Estimated by a model fitted to DFT

Q: What does ML-r2SCAN+rVV10 give for R-3m PdCoO2(01-12) on R3m MoS2(0001) (remark: this method failed a lab check: work of separation)?
A: The work of separation is 0.7 J m-2.

Task: estimate the ML-r2SCAN+rVV10 result for a film of Mg (0001) on BaAgSb (0001) (remark: this method failed a lab check: work of separation).
Answer: work of separation 0.4 J m-2

Q: What does ML-r2SCAN+rVV10 give for Fd-3m ZrMo2(100) on Fm-3m Al(110)?
A: The work of separation is 4.2 J m-2.

Task: estimate the ML-r2SCAN+rVV10 result for a film of Ti2InN (0001) on NbBO4 (110) (remark: this method failed a lab check: work of separation).
Answer: work of separation 3.9 J m-2

Q: What does ML-r2SCAN+rVV10 give for a film of Mo2GaC (0001) on TaC (100)?
A: The work of separation is 3.8 J m-2.

Task: estimate the ML-r2SCAN+rVV10 result for a film of YGe (010) on CuAl2 (110).
Answer: work of separation 2.2 J m-2

Task: estimate the ML-r2SCAN+rVV10 result for a film of V (100) on Co3O4 (100) (remark: this method failed a lab check: work of separation).
Answer: work of separation 5.3 J m-2

Q: What does ML-r2SCAN+rVV10 give for a film of PtIn2 (110) on CaTiO3 (100) (remark: this method failed a lab check: work of separation)?
A: The work of separation is 0.7 J m-2.